Estimates only: a machine-learned model predicted what each named method would give, and no value below is a calculation or measurement. Some random noise has been added.

Turning to the beryllium-on-Si substitution at the buried interface of BaGe (relaxed from COD 2311050)-covered Si(001) (remark: an idealized interface), the ML-predicted DFT (r2SCAN) segregation energy (negative when the best interface site is more stable than a site inside the semiconductor) amounts to -1.35 eV.
As for an interstitial copper atom at the boundary between SiGe(001) and a film of Pd (remark: an idealized interface), the interfacial dopant segregation energy with ML-predicted DFT (r2SCAN) comes out at about -2.02 eV.
ML-predicted DFT (r2SCAN) puts the minimum segregation energy (interface minus semiconductor interior, at the most favourable site) for a single chromium interstitial at the interface that Si(001) forms with TiRu (relaxed from COD 1537946) (remark: an idealized interface) at -2.2 eV.
Within the ML-predicted DFT (r2SCAN) approximation, the energy of segregation (dopant at the optimal interface site minus dopant in the semiconductor) for the TiSb/Si(001) interface with interstitial aluminum (remark: an idealized interface) takes the value -2.4 eV.
Going by ML-predicted DFT (r2SCAN), the minimum segregation energy (interface minus semiconductor interior, at the most favourable site) for gallium at a site normally held by Ge at the buried interface of La-covered Ge(111) (remark: an idealized interface) should be -1.1 eV.
The interface segregation energy (lowest-energy interface site minus semiconductor bulk site) obtained with ML-predicted DFT (r2SCAN) for an extra sulfur atom between lattice sites sitting between the Pt film and the Si(001) surface (remark: an idealized interface) is about -2.43 eV.
For Be on Si(110) with an extra molybdenum atom between lattice sites at the interface (remark: an idealized interface), the minimum segregation energy (interface minus semiconductor interior, at the most favourable site) at the ML-predicted DFT (r2SCAN) level of theory is -2.47 eV.
We report the ML-predicted DFT (r2SCAN) interface segregation energy for the Zr$_5$Ge$_3$/SiGe(110) heterointerface hosting the hafnium interstitial (remark: an idealized interface) as -2.6 eV.
The ML-predicted DFT (r2SCAN) prediction for the best-site segregation energy of one scandium atom in an interstitial position at the junction of Mg and Si(001) (remark: an idealized interface) is -1.3 eV.
The interface segregation energy (lowest-energy interface site minus semiconductor bulk site) that ML-predicted DFT (r2SCAN) assigns to one chromium atom in an interstitial position at the interface between VN and Si(001) (remark: an idealized interface) is -2.10 eV.
In the ML-predicted DFT (r2SCAN) description of carbon substituting for Si at the interface of Si(001) with an overlayer of TiO$_2$ (remark: an idealized interface; a learned potential made the glass), the segregation energy (energy change on moving the dopant from inside the semiconductor to its most stable interface site) is -1.4 eV.
For a system consisting of magnesium occupying one Si site where Zr$_2$Si meets Si(111) (remark: an idealized interface), the ML-predicted DFT (r2SCAN) segregation energy (final minus initial energy as the dopant leaves the semiconductor interior for the best interface site) is -2.89 eV.
In the ML-predicted DFT (r2SCAN) description of a substitutional selenium atom sitting between the Ti$_2$Pd (relaxed from COD 1522585) film and the SiGe(001) surface (remark: an idealized interface), the interfacial dopant segregation energy is -3.4 eV.
